Values estimated by a neural network for materials that may not exist (not simulated directly).

ML-r2SCAN run on RaAs3 [#12], (1 0 0) slab finished: surface formation energy = 0.50 J/m2
ML-r2SCAN+rVV10 run on RbNaSe [#62], (0 0 1) slab finished: surface formation energy = 0.41 J/m2
ML-r2SCAN run on Ca20MgZn6Ga3 [#71], (1 1 2) slab finished: surface formation energy = 0.65 J/m2
ML-r2SCAN run on PuSc3Tc4 [#229], (1 1 0) slab finished: surface formation energy = 1.75 J/m2
ML-r2SCAN run on Nd2Zr2O7 [#1], (1 0 -2) slab finished: surface formation energy = 1.21 J/m2
ML-r2SCAN run on Sc2HfTaCo4 [#166], (10-10) slab finished: surface formation energy = 2.34 J/m2
ML-r2SCAN+rVV10 run on Lu2BeC2 [#139], (1 1 0) slab finished: surface formation energy = 1.50 J/m2
ML-r2SCAN run on Ho2Al4Co22Ir5 [#162], (10-11) slab finished: surface formation energy = 2.23 J/m2
ML-r2SCAN run on Li3NbO4 [#2], (0 1 0) slab finished: surface formation energy = 0.70 J/m2
ML-r2SCAN+rVV10 run on SrZr7Ni8 [#162], (2-1-12) slab finished: surface formation energy = 1.71 J/m2
ML-r2SCAN run on Mg4TiN4 [P-1], (110) surface finished: surface formation energy = 1.56 J/m2
ML-r2SCAN run on BaLaInO4 [Pca21], (100) surface finished: surface formation energy = 0.85 J/m2
ML-r2SCAN run on Mg3Nb2Mo4O15 [Pbca], (102) surface finished: surface formation energy = 1.45 J/m2
ML-r2SCAN run on MgMnCoSi [F-43m], (110) surface finished: surface formation energy = 0.99 J/m2
ML-r2SCAN run on Y3Pt7Ag2 [R-3m], (10-14) surface finished: surface formation energy = 1.50 J/m2
ML-r2SCAN run on TaCo3 [Pmma], (111) surface finished: surface formation energy = 2.77 J/m2
ML-PBEsol run on Ti4Ni [Imma], (103) surface finished: surface formation energy = 2.14 J/m2
ML-r2SCAN run on MgCuPtO4 [#62], (1 0 1) slab finished: surface formation energy = 1.42 J/m2
ML-r2SCAN run on Li3SrAl2 [#194], (10-12) slab finished: surface formation energy = 0.65 J/m2
ML-r2SCAN run on Ca2SnBiN [#123], (1 1 0) slab finished: surface formation energy = 0.52 J/m2
ML-r2SCAN run on YNi2Au3 [F-43m], (110) surface finished: surface formation energy = 1.31 J/m2
ML-r2SCAN run on Ag3Mn2O7 [#74], (1 0 1) slab finished: surface formation energy = 0.65 J/m2
ML-r2SCAN run on MgIn2 [C2/m], (001) surface finished: surface formation energy = 0.46 J/m2
ML-r2SCAN run on Sc3PtO [#221], (1 0 0) slab finished: surface formation energy = 1.32 J/m2